Machine-learning estimates, not calculations

zinc-blende GaP [F-43m], C on Ga's site next to In on Ga's site by ML-predicted DFT-HSE06 -> E_b for E_F = E_v + E_g/2 (positive means attraction) 0.18 eV
ZnTe [F-43m], Ga on Te's site next to interstitial H by surrogate DFT-HSE06 -> E_b for (Ga_Te–H_i)′′ formed from Ga_Te′ + H_i′ (positive means attraction) 0.06 eV
zinc-blende InP [F-43m], Ga on P's site next to a vacancy of In by ML-DFT-HSE06 -> E_b for (Ga_P–V_In)′ formed from Ga_P× + V_In′ (positive means attraction) 2.54 eV
β-Ga2O3 [C2/m], interstitial Cl next to interstitial Fe by estimated DFT-HSE06 -> E_b for (Cl_i–Fe_i)• formed from Cl_i× + Fe_i• (positive means attraction) 0.42 eV
bixbyite In2O3 [Ia-3], C on In's site next to F on O's site by ML-DFT-HSE06 -> E_b for E_F = E_v + E_g/2 (positive means attraction) 0.7 eV
α-quartz germania, Li substituting for Ge next to the Na interstitial by ML-predicted DFT-HSE06 -> E_b for (Li_Ge–Na_i)• formed from Li_Ge× + Na_i• (positive means attraction) 1.23 eV
diamond cubic silicon, vanadium interstitial next to the vanadium interstitial by ML-DFT-HSE06 -> E_b for E_F = E_v + E_g/2 (positive means attraction) 0.85 eV
zincblende Si0.5Ge0.5, P substituting for Si next to the N interstitial, ordered arrangement of the alloy atoms by estimated DFT-HSE06 -> E_b for neutral defects (positive means attraction) 1.26 eV
monoclinic HfO2 [P21/c], interstitial Co next to interstitial Cr by ML-estimated DFT-HSE06 -> E_b for (Co_i–Cr_i)•••• formed from Co_i•• + Cr_i•• (positive means attraction) -0.62 eV
w-aluminum nitride, As substituting for Al next to As substituting for N by ML-estimated DFT-HSE06 -> E_b for neutral defects (positive means attraction) 1.01 eV
zincblende aluminum arsenide, vacancy on the Al sublattice next to the Co interstitial by ML-predicted DFT-HSE06 -> E_b for E_F = E_v + E_g/2 (positive means attraction) 1.63 eV
zincblende zinc selenide, In substituting for Zn next to Zr substituting for Zn by ML-DFT-HSE06 -> E_b for (In_Zn–Zr_Zn)••• formed from In_Zn• + Zr_Zn•• (positive means attraction) -0.61 eV